# Machine-learning estimates for possibly hypothetical materials

crystal, space group, theory, r2SCAN-calculated gap in the absence of spin-orbit effects [eV]
Cs₇RbAu₄I₁₂, Pm, ML-DFT-r2SCAN, 3.1
Ag₃Sb₂ICl₁₄, P2/m, ML-DFT-r2SCAN, 0.5
C₁₂H₂FeBr₂Sc₄, P-1, ML-DFT-r2SCAN, 1.0
YGaTe₃, Pmc2₁, ML-DFT-r2SCAN, 0.8